Approximate values from a learned model for known or invented materials

With ML-r²SCAN, we obtain for amorphous Y54Si38Al8 oxide (remark: a learned potential made the glass) a formation energy per atom of -3.4 eV per atom.
Calculations on a-Ge₁₄As₁₂Te₅₆Se₁₈ (at.%) with ML-r2SCAN+D3 (remark: a learned potential made the glass) yield a formation energy per atom of 0.0 eV per atom.
Calculations on a-Ge₃₀Te₃₇Se₃₃ (at.%) with ML-r2SCAN+D3 (remark: a learned potential made the glass) yield a formation energy per atom of 0.0 eV per atom.
Calculations on a-Ge₁₀Sb₁₈Te₂₅Se₄₇ (at.%) with ML-r2SCAN+D3 (remark: a learned potential made the glass) yield a formation energy per atom of -0.1 eV per atom.
Calculations on a-Ge₄₀Te₃₁Se₂₉ (at.%) with ML-r2SCAN+D3 (remark: a learned potential made the glass) yield a formation energy per atom of 0.0 eV per atom.
With ML-r2SCAN+D3, we obtain for a-Ge₂₃As₁₂Te₂₀S₄₅ (at.%) (remark: a learned potential made the glass) a formation energy per atom of -0.1 eV per atom.
Calculations on amorphous Si73La27 oxynitride with 13% N with ML-r²SCAN (remark: a learned potential made the glass) yield a formation energy per atom of -2.9 eV per atom.
With ML-r²SCAN, we obtain for amorphous Si67Al33 oxynitride with 11% N (remark: a learned potential made the glass) a formation energy per atom of -2.7 eV per atom.
Calculations on a-(Sc₂O₃)₀.₂₈₂(TiO₂)₀.₅₁₃(SiO₂)₀.₂₀₅ with ML-r²SCAN (remark: a learned potential made the glass) yield a formation energy per atom of -3.2 eV per atom.
Calculations on amorphous As66Al34 oxynitride with 10% N with ML-r²SCAN (remark: a learned potential made the glass) yield a formation energy per atom of -2.1 eV per atom.
With ML-r²SCAN, we obtain for a-Si₀.₉₃Ta₀.₀₄Al₀.₀₃O₁.₅₀₈N₀.₃₃₁ (remark: a learned potential made the glass) a formation energy per atom of -2.5 eV per atom.
With ML-r²SCAN, we obtain for amorphous Si85Sc15 oxynitride with 22% N (remark: a learned potential made the glass) a formation energy per atom of -2.5 eV per atom.
With ML-r²SCAN, we obtain for a-Ta₀.₄₇Si₀.₃₅Mg₀.₁₈O₁.₃₇N₀.₄₅₇ (remark: a learned potential made the glass) a formation energy per atom of -2.4 eV per atom.
With ML-r2SCAN+D3, we obtain for amorphous As28Si24Se28Te20 (remark: a learned potential made the glass) a formation energy per atom of -0.1 eV per atom.
Calculations on a-Si₀.₆₇Ta₀.₁₈Ti₀.₁₅O₁.₄₆₉N₀.₄₁₄ with ML-r²SCAN (remark: a learned potential made the glass) yield a formation energy per atom of -2.5 eV per atom.
Calculations on amorphous Ta73As27 oxynitride with 35% N with ML-r²SCAN (remark: a learned potential made the glass) yield a formation energy per atom of -2.0 eV per atom.
With ML-r2SCAN+D3, we obtain for a-Ge₁₇Te₉Se₅₈S₁₆ (at.%) (remark: a learned potential made the glass) a formation energy per atom of -0.1 eV per atom.
Calculations on amorphous Y45Sb37Sc18 oxynitride with 21% N with ML-r²SCAN (remark: a learned potential made the glass) yield a formation energy per atom of -2.5 eV per atom.
With ML-r²SCAN, we obtain for a-Y₀.₄₉Ge₀.₂₅Ta₀.₁₇Ti₀.₀₉O₁.₄₃₁N₀.₂₇₃ (remark: a learned potential made the glass) a formation energy per atom of -2.8 eV per atom.
Calculations on amorphous Sb21Si8Te62S9 with ML-r2SCAN+D3 (remark: a learned potential made the glass) yield a formation energy per atom of 0.0 eV per atom.
Calculations on amorphous Al51Si31Y18 oxide with ML-r²SCAN (remark: a learned potential made the glass) yield a formation energy per atom of -3.2 eV per atom.
Calculations on a-Ge₁₁As₄₂Se₂₅S₂₂ (at.%) with ML-r2SCAN+D3 (remark: a learned potential made the glass) yield a formation energy per atom of -0.1 eV per atom.
With ML-r²SCAN, we obtain for a-(Al₂O₃)₀.₃₂₅(Y₂O₃)₀.₂₆₂(SiO₂)₀.₄₁₃ (remark: a learned potential made the glass) a formation energy per atom of -3.3 eV per atom.
Calculations on amorphous Ga7Ge7Te56Sb30 with ML-r2SCAN+D3 (remark: a learned potential made the glass) yield a formation energy per atom of 0.0 eV per atom.